| compound | space group | case | method | remark | result |
|---|---|---|---|---|---|
| ZnIn2SeS3 | P1 | - | ML-r2SCAN and r2SCAN+rVV10 | - | electronic permittivity 5.9 |
| amorphous Ti–Bi–Ta–O (18.5 at.% Ti, 12.9 at.% Bi, 3.5 at.% Ta and 65.1 at.% O) | - | - | ML-r2SCAN meta-GGA | a learned potential made the glass | static dielectric constant 30 |
| CdTiO3 (cadmium titanium oxide) | R-3c | Cu(Cd) | ML-r2SCAN with HSE06 band edges | further charges may be stable | transition level above valence band (0/-1) 2.3 eV |
| Au(001) deposited on Ti-terminated Mn5Si3-type Ti5Si3(0001) | - | - | ML-r2SCAN+rVV10 | this method failed a lab check | work of separation 3.5 J/m² |
| Ba3Mo2O7 | Fmmm | - | ML-r2SCAN+U | - | energy of formation -2.7 eV/atom |
| CsPOS2(101) | Pnna | - | ML-r2SCAN+rVV10 | - | surface energy 0.2 J/m2 |
| Hf3PtCu2 | P-3m1 | - | ML-r2SCAN meta-GGA | - | plasma frequency 3.2 eV |
| MgCdTe2(11-20) | R3m | - | an ML model of the study of adsorption in HSE06 (starting from r2SCAN+rVV10's structures) | - | adsorption energy of CO by HSE06 -0.4 eV |